| Compound | Symmetry | Functional | Stiffness coefficient c11 [GPa] |
|---|---|---|---|
| Zr2YN | Pmmm | ML-r²SCAN | 193 |
| TmZrGaFe8Ge6 | P-1 | ML-r²SCAN | 239 |
| Ti13InCo10RuPt | P1 | ML-r²SCAN | 270 |
| ordered Sr0.5Ca0.5ZnSb2 | I4mm | ML-r2SCAN+rVV10 | 97 |
| Ca6Re(CN2)2N3 | P2_12_12 | ML-r2SCAN and PBEsol+U | 127 |
| Nb6B4Ir3C2 | P-1 | ML-r²SCAN | 488 |
| Ga5P3Se3 | Pmm2 | ML-r²SCAN | 139 |
| LuSc12Co2Ge4 | I4/mmm | ML-r²SCAN | 141 |
| NiMn2(PO4)2 | P-1 | ML-r2SCAN+U | 169 |
| Al2RuF8 | C2/m | ML-r²SCAN | 196 |
| MgAg6Zn6 | Immm | ML-r²SCAN | 145 |
| HfB2N2 | P4/mbm | ML-r²SCAN | 518 |